Neural-network predictions for real and hypothetical materials:

At the ML-r²SCAN level, As₂BaCa₅IrNi in Pmmn, #59 shows a predicted band gap of 0.00 eV.

According to ML-r²SCAN+rVV10 with HSE06 band edges, a film of P4/mbm Nb₃Si₂(100) on Aea2 Si₂CN₄(100) (remark: this method failed a lab check) has an electron barrier height of 2.91 eV.

At the ML-r²SCAN+rVV10 with HSE06 band edges level, the Fm3̄m MgS(100)/Cm ScAl₃N₄(010) [wurtzite (11-20)] interface shows a valence-band edge of the film above that of the substrate of 0.26 eV.

According to ML-r²SCAN+rVV10, the I4₁md NbAs(001)/Pna2₁ MgSiN₂(120) interface, fit 2 (remark: this method failed a lab check) has a separation work of 2.91 J m⁻².